At the ML-r2SCAN level, ordered InSe0.5S0.5 (R3m, no. 160) (remark: without LO-TO splitting) shows a highest Γ-point phonon frequency of 275 cm-1.
At the ML-r2SCAN level, AuLaO2 (P2/c, no. 13) (remark: without LO-TO splitting) shows a highest Γ-point phonon frequency of 600 cm-1.
According to ML-r²SCAN+U, Be2CuO2F (R-3m, no. 166) (remark: without LO-TO splitting) has a highest Γ-point phonon frequency of 940 cm-1.
At the ML-r²SCAN+rVV10 level, Ni3MgLa2Sb4 (P-4m2, no. 115) (remark: without LO-TO splitting) shows a highest Γ-point phonon frequency of 263 cm-1.
According to ML-r2SCAN, Y12Ho7Mg3Zn3S32 (I-4m2) (remark: without LO-TO splitting) has a highest Γ-point phonon frequency of 366 cm-1.
According to ML-r2SCAN, CrK2O4 (Cmcm, no. 63) (remark: without LO-TO splitting) has a highest Γ-point phonon frequency of 958 cm-1.
According to ML-r2SCAN, Ba2B2O5 (P-3m1) (remark: without LO-TO splitting) has a highest Γ-point phonon frequency of 1406 cm-1.
According to ML-r2SCAN, Mn2Pb7Si6O21 (R3m, no. 160) (remark: without LO-TO splitting) has a highest Γ-point phonon frequency of 1048 cm-1.
According to ML-HSE06, ordered SrHf0.5Zr0.5O3 (C2/m, no. 12) (remark: without LO-TO splitting) has a highest Γ-point phonon frequency of 823 cm-1.
At the ML-r2SCAN level, LiTb3Te3SiO16 (P-1) (remark: without LO-TO splitting) shows a highest Γ-point phonon frequency of 884 cm-1.
According to ML-r²SCAN+D4, Sc2Ca2O5 (Pbam, no. 55) (remark: without LO-TO splitting) has a highest Γ-point phonon frequency of 713 cm-1.
At the ML-r2SCAN level, AuSrGe3 (I4mm, no. 107) (remark: without LO-TO splitting) shows a highest Γ-point phonon frequency of 208 cm-1.
According to ML-r²SCAN+rVV10, NaCe5S8 (I-4) (remark: without LO-TO splitting) has a highest Γ-point phonon frequency of 284 cm-1.
At the ML-r²SCAN+U level, FeNb2Sr2BaO9 (Amm2, no. 38) (remark: without LO-TO splitting) shows a highest Γ-point phonon frequency of 815 cm-1.
According to ML-r²SCAN+rVV10, ZnTiDy2O6 (P-6c2, no. 188) (remark: without LO-TO splitting) has a highest Γ-point phonon frequency of 736 cm-1.
According to ML-r2SCAN, ordered CoSe0.5S0.5 (C2, no. 5) (remark: without LO-TO splitting) has a highest Γ-point phonon frequency of 336 cm-1.